Output of a DFT surrogate for known or invented materials.

## (ZrO$_{2}$)$_{0.518}$(La$_{2}$O$_{3}$)$_{0.163}$(SiO$_{2}$)$_{0.277}$(Al$_{2}$O$_{3}$)$_{0.042}$ glass
ML-r²SCAN+rVV10 results
remark: a learned potential made the glass
mass per unit volume: 4.94 g/cm3